Estimates for ideal, clean interfaces

When Mg(0001) on top of GeO₂(100) (rutile structure) is calculated with surrogate r2SCAN+rVV10 (remark: this method failed a lab check: a work of adhesion's change between two substrates), the work of separation is 2.12 J/m².

We ran surrogate r2SCAN+rVV10 on ZnTe(100)/CaCd₂As₂(101̄1) and found that its work of separation is 0.52 J/m².

We ran surrogate r2SCAN+rVV10 on Cu₃VSe₄(110)/Ge(110) and found that its work of separation is 1.01 J/m².

We ran surrogate r2SCAN+rVV10 on Nb₅Te₄(110)/PaN(100) and found that its work of separation is 1.45 J/m².

When PdCoO₂(0001)/BaMg₂Bi₂(0001) is calculated with surrogate r2SCAN+rVV10 (remark: this method failed a lab check: work of separation), the work of separation is 2.84 J/m².

When NbB(010)/TaN(112̄0) [P6̄m2] is calculated with surrogate r2SCAN+rVV10, the work of separation is 4 J/m².

When Si₂N₂O(100)/CaPdF₆(011̄2) is calculated with surrogate r2SCAN+rVV10, the work of separation is 2.01 J/m².

When Ru(101̄1)/BaMg₂Bi₂(101̄1) is calculated with surrogate r2SCAN+rVV10 (remark: this method failed a lab check: work of separation), the work of separation is 1.94 J/m².

We ran surrogate r2SCAN+rVV10 on KAs(001)/GaSb(110) and found that its work of separation is 0.43 J/m².

We ran surrogate r2SCAN+rVV10 on TiC(100)/YNiBi(100) (remark: this method failed a lab check: work of separation) and found that its work of separation is 1.75 J/m².

When BeS(111)B/Cs₂PtCl₆(111) is calculated with surrogate r2SCAN+rVV10, the work of separation is 0.39 J/m².

When Sr₂Nb₅O₉(001)/PbClF(001) is calculated with surrogate r2SCAN+rVV10 (remark: this method failed a lab check: work of separation), the work of separation is 1.01 J/m².

We ran surrogate r2SCAN+rVV10 on CuS₂(100)/SiSe₂(110) (remark: this method failed a lab check: work of separation) and found that its work of separation is 0.19 J/m².

We ran surrogate r2SCAN+rVV10 on CuPd(110) on top of N-terminated Ta₂N(1̄21̄1) (ε-Fe2N structure) (remark: this method has passed no lab check, and failed one on pairs that react) and found that its work of separation is 3.37 J/m².

We ran surrogate r2SCAN+rVV10 on ScB₂(101̄1)/β-MoTe₂(001) and found that its work of separation is 0.85 J/m².

We ran surrogate r2SCAN+rVV10 on ScSe(100)/La₂TiO₅(100) (remark: this method failed a lab check: work of separation) and found that its work of separation is 1.59 J/m².